ML estimates:

Within ML-r2SCAN with HSE06 band edges, a potassium vacancy defect in KCuMgTe2 in P3m1 (in the growth regime where the defect forms most readily) (remark: further charges may be stable) is found to have a defect formation energy at mid-gap of -0.29 eV.
Ni3AgBe2 in Cmmm was studied in ML-DFT (r2SCAN), where its unscreened plasma frequency equals 5.25 eV.
Within an ML model of the study of adsorption in HSE06+D4 (starting from r2SCAN's structures), the (221) surface of VRu3C in Pm-3m is found to have a ΔE_O* (HSE06+D4) of -1.36 eV.
the ZnO/AlxGa1−xN (x = 0.875) interface, strained to In0.25Al0.75N (0001) was studied in ML-HSE06 with spin–orbit coupling (remark: this method failed a lab check), where its conduction band offset (Al0.875Ga0.125N relative to ZnO) equals 1.43 eV.
Within ML-hybrid DFT (HSE06), HfSn3O8 in Pmmm is found to have a predicted band-gap energy of 3.34 eV.
Within ML-r2SCAN and r2SCAN+rVV10, Lu6PtCl10 in P-1 is found to have an ε(0) of 8.6.
Within ML-r2SCAN+U, Co3TiO4 in P21/c is found to have a valence-band hole effective mass of 5.0 m0.
Zn2ThO4 in P-31m was studied in ML-r2SCAN, quasi-harmonic to first order, where its mean linear thermal expansion coefficient at 300 K from r2SCAN equals 4.2 ppm/°C.
the GaF3(11-20)/RbLaSe2(0001) heterojunction was studied in ML-r2SCAN+rVV10 with HSE06 band edges, where its valence band offset (GaF3 relative to RbLaSe2) equals -6.70 eV.
The (001) surface of HfTa8Cu4 in I4/mmm was studied in ML-DFT (r2SCAN), where its γ_surf equals 2.29 J m⁻².
Pd(111) on top of SrTa2O6(101) was studied in ML-r2SCAN+rVV10 with HSE06 band edges (remark: this method failed a lab check), where its electron barrier height equals 2.06 eV.
Within ML-hybrid DFT (HSE06), the (100) surface plane of CrAsTe in P213 (from the bulk band edges) is found to have an E_vac − E_VBM of 5.19 eV.
Mg2SbBO6 in Pnma was studied in ML-DFT (r2SCAN), where its valence-band hole effective mass equals 5.3 m0.
Within ML-r2SCAN+rVV10, the (101) surface plane of BeSiB2P4 in I-4 is found to have a γ_surf of 1.82 J m⁻².
Within ML-DFT (r2SCAN), the (112) surface plane of Pr2Zn5Pb in Cmcm is found to have an electron work function of 3.67 eV.
Within ML-DFT (r2SCAN), a film of crystalline Mo3HfC4 on a-ZrO2 (remark: a learned potential made the glass) is found to have a W_sep (unrelaxed) of 1.83 J m⁻².
Ra2Co(BO3)2 in C2/m was studied in ML-r2SCAN+U and HSE06, where its ε(0) equals 11.9.
amorphous HfZrTaOx (Hf:Zr:Ta = 43:35:22) was studied in ML-DFT (r2SCAN) (remark: a learned potential made the glass), where its static relative permittivity equals 20.8.
Within ML-r2SCAN+rVV10, the rhombohedral GeTe(11-20)/Sb2S3(100) interface (remark: this method failed a lab check) is found to have a W_sep of 0.29 J m⁻².
Within ML-r2SCAN+rVV10 with HSE06 band edges, monolayer WSi2N4 on NbC(100) (remark: this method failed a lab check) is found to have an electron barrier height of 0.48 eV.
Within an ML model of a dielectric-dependent hybrid with spin–orbit coupling, the SrxPb1−xTiO3 (x = 0.5)/PbTiO3 interface, strained to KTaO3 (001) (remark: this method failed a lab check) is found to have a conduction band offset (PbTiO3 relative to Sr0.5Pb0.5TiO3) of -0.11 eV.
Al and Rh on each other's sites in Rh5Al3 in Cmmm (charge: 0) was studied in ML-DFT (r2SCAN), where its ΔE for site exchange of a nearby atom pair equals 1.16 eV.
A neutral sulfur vacancy defect in BaCu2GeS4 in P3121 (under sulfur-rich conditions) was studied in ML-r2SCAN+rVV10, where its defect formation enthalpy ΔH_f equals 2.12 eV.
the Zr-ended Zr2SnC(0001) (211 MAX structure)/W(110) interface was studied in ML-r2SCAN+rVV10 (remark: this method failed a lab check), where its W_sep equals 4.75 J m⁻².